Surrogate-model predictions

In(110)/Ti3O(0001) junction / ML-estimated r2SCAN+rVV10 / work per unit area to separate the interface into two free surfaces: 2.74 J/m2
NiSb2(110)/MoB2(01-12) junction / ML-estimated r2SCAN+rVV10 / work per unit area to separate the interface into two free surfaces: 2.76 J/m2
Au(110)/ScPt(111) junction / ML-estimated r2SCAN+rVV10 / work per unit area to separate the interface into two free surfaces: 3.44 J/m2
P63/mmc Ti(0001) on Pbcn BiVO4(001) / ML-estimated r2SCAN+rVV10 (remark: this method failed a lab check: work of separation) / work per unit area to separate the interface into two free surfaces: 4.24 J/m2